Compound; Space group; Case; Theory; Remark; Result
Fe; Fm-3m; dilute Sc solute; ML-r2SCAN; -; heat of solution from its element 0.7 eV
O11 Sr3 Te4; P-1; -; ML-r2SCAN; -; shear modulus 21 GPa
C2 Ho1 Rh1; P63/mmc; -; ML-PBEsol; -; bulk modulus 199 GPa
Mn5Co8Ga3; R-3m; Co and Mn on each other's sites, charge: 0; ML-r2SCAN; -; energy to exchange two nearby atoms -0.1 eV
Ni3 Sc3 Si1; C2/m; -; ML-r2SCAN; -; plasma frequency 2.8 eV
VZn3 on AlN(10-10); -; -; ML-r2SCAN with HSE06 band edges; this method failed a lab check; electron barrier 2.8 eV
Al-B-Hf-O-N glass (cation ratio Al:B:Hf = 80:18:2, N/(N+O) = 0.23); -; -; ML-r2SCAN+rVV10; a learned potential made the glass; formation energy -2.6 eV/atom
Pm-3m Cu3Au(110) on Pnma Ca2SiO4(100); -; -; ML-r2SCAN+rVV10 with HSE06 band edges; this method failed a lab check; electron barrier 2.3 eV
SrAl2O4; P21/m; (001) surface; an ML model of the study of adsorption in HSE06+D4 (starting from r2SCAN's structures); -; adsorption energy of H by HSE06+D4 0.9 eV
BS1.09N0.27 in contact with GaAs; -; -; ML-r2SCAN with hybrid band edges; "a learned potential made the glass; this method failed a lab check"; electron barrier 2.2 eV
MgGa2/diamond(110) stack; -; -; ML-r2SCAN with HSE06 band edges; this method failed a lab check; electron barrier 4.3 eV
Cr1 Ni1 Te4; C2/m; -; ML-r2SCAN; -; resistivity at 300 K 53 μΩ cm
Mg0.9Ge0.1O1.1 in contact with GaP; -; -; ML-r2SCAN with hybrid band edges; "a learned potential made the glass; this method failed a lab check"; electron barrier 0.9 eV
As1 K2 Se4 Tl1; I-42m; -; ML-r2SCAN+rVV10; -; mean electron mass 0.6 electron masses
rhombohedral LuBi₃O₆; R3̄; phosphorus atom occupying a lutetium lattice site, in the growth environment that most promotes this defect; ML-r2SCAN with HSE06 band edges; further charges may be stable; formation energy with Fermi level in mid gap 1.0 eV
Al2 Mo1 O6 (20-1); C2; -; ML-r2SCAN; -; ionization potential 8.1 eV
HfN/SiGe(001) stack; -; -; ML-r2SCAN; -; interface energy 1.3 J/m²
Au2 Cd4 Pd3 Pt1 Ti4; Im-3m; -; ML-r2SCAN; -; shear modulus 39 GPa
K5AlCrH11; Pmc21; -; ML-r2SCAN; -; hole mass 26 m_e
C3 Ca7 F8 N6; C2/m; -; ML-r2SCANh; -; energy of formation -2.6 eV per atom
Mn5Ga2Si; C2/m; (010) surface; ML-r2SCAN; -; work function 4.4 eV
Ag3 Cl8 Mn1; C2/m; -; ML-r2SCAN+U+rVV10; -; energy of formation -0.8 eV per atom
Ba5 Ru1 Sb12 Zn12 (0001); P-31m; -; ML-r2SCAN; -; work function 4.4 eV
O8 Pb5; C2/m; -; ML-HSE06; -; electronic permittivity 5.5
Te3 V2; R-3; -; ML-r2SCAN; -; shear modulus 34 GPa
Mn2 Se5 Y2; Ima2; -; ML-r2SCAN+rVV10; -; mean electron mass 0.9 electron masses
Ag1 Cl1 Cs2 F4 Te1; P-1; -; ML-r2SCAN; -; electronic permittivity by r2SCAN 2.8
Ge1 Ir4 La5; Immm; -; ML-r2SCAN; -; predicted band gap 0.0 eV
glassy Ca–Ta–W (50 at.% Ca, 37 at.% Ta and 13 at.% W); -; -; ML-r2SCAN; a learned potential made the glass; formation energy 0.4 eV/atom
Pt1 Ta2; P4/nmm; -; ML-r2SCAN; -; predicted band gap 0.0 eV
Pd3 Sc2 Si4 (001); Cmce; -; an ML model of the study of adsorption in HSE06+D4 (starting from r2SCAN's structures); -; adsorption energy of F by HSE06+D4 -1.7 eV
B1 Cs1 K1 Na1 P2; P4/nmm; substitutional Si impurity at the B site (Si_B); an ML model of the study of a defect (r2SCAN, against HSE06's band edges, with one trapped carrier's self-interaction removed); further charges may be stable; defect's formation energy in mid-gap, under the growth that favours it 1.7 eV